Machine-learning estimates, not calculations

We ran ML-estimated HSE06 on the ($\mathrm{Ga_{S}}$–$\mathrm{O_{i}}$) defect complex in molybdenite (MoS$_2$) (space group P6$_3$/mmc) and found that its binding energy (positive if they attract) (Ga_S(0) + O_i(0) → Ga_S–O_i(0)) is 0.42 eV.
We ran ML-estimated HSE06 on the ($\mathrm{In_{Hf}}$–$\mathrm{Co_{i}}$) defect complex in monoclinic HfO$_2$ and found that its binding energy (positive if they attract) (In_Hf(-1) + Co_i(-1) → In_Hf–Co_i(-2)) is 0.21 eV.
When a vacancy of O next to interstitial Fe in bixbyite In2O3 (space group Ia-3) is calculated with estimated HSE06, the binding energy (positive if they attract) (v_O(+2) + Fe_i(+3) → v_O–Fe_i(+5)) is -1.76 eV.
When $\mathrm{Sc_{i}}$ migration in BeO (space group P6$_3$mc) (wurtzite, triply positive) is calculated with estimated HSE06, the migration barrier is 2.13 eV.
When the ($\mathrm{Zr_{Si}}$–$\mathrm{O_{i}}$) defect complex in 4H-SiC is calculated with ML-predicted HSE06, the binding energy (positive if they attract) (Zr_Si(0) + O_i(0) → Zr_Si–O_i(0)) is 0.98 eV.
When Zr on La's site next to interstitial Cl in hexagonal La2O3 (space group P-3m1) is calculated with estimated HSE06 (remark: shallow levels aren't counted), the transition level above valence band (0/-2) is 4.89 eV.
When the ($\mathrm{B_{C}}$–$\mathrm{Cl_{i}}$) defect complex in cubic diamond (C) is calculated with estimated HSE06 (remark: shallow levels aren't counted), the transition level above valence band (+1/0) is 0.03 eV.
We ran estimated HSE06 on the ($\mathrm{In_{Al}}$–$\mathrm{Sn_{Al}}$) defect complex in AlN (remark: shallow levels aren't counted) and found that its transition level above valence band (+1/-1) is 4.44 eV.
We ran ML-predicted HSE06 on the ($\mathrm{Al_{Ge}}$–$\mathrm{O_{Ge}}$) defect complex in Ge (remark: shallow levels aren't counted) and found that its transition level above valence band (0/-1) is 0.49 eV.
When N on P's site next to Sn on In's site in zinc-blende InP (space group F-43m) is calculated with ML-estimated HSE06 (remark: shallow levels aren't counted), the transition level above valence band (+1/0) is 1.26 eV.
We ran surrogate HSE06 on the ($\mathrm{Be_{Al}}$–$\mathrm{La_{Al}}$) defect complex in theta-Al$_2$O$_3$ (remark: shallow levels aren't counted) and found that its transition level above valence band (+1/0) is 0.85 eV.
When the ($\mathrm{Ti_{In}}$–$\mathrm{As_{i}}$) defect complex in CuAu-I ordered InGaAs$_2$ (an ordered alloy) is calculated with ML-HSE06 (remark: shallow levels aren't counted), the transition level above valence band (+1/0) is 0.47 eV.